Surrogate-model predictions for known or invented materials (not calculations)

1. orthorhombic Rh₂SbSn₂ (No. 36): ML-r²SCAN lowest plasmon energy 17 eV
2. monoclinic C₈MgSn₄Ta₆Zr₄ (No. 10): ML-r²SCAN Young's modulus E 209 GPa
3. tetragonal FLaSe₂Sr (No. 129): ML-r2SCAN+rVV10 shifted to the HSE06 gap birefringence at 589 nm 0.20
4. tetragonal Pt₆RhSb (platinum rhodium antimonide) (No. 123): ML-r²SCAN Im ε_inter at ħω = 2 eV 32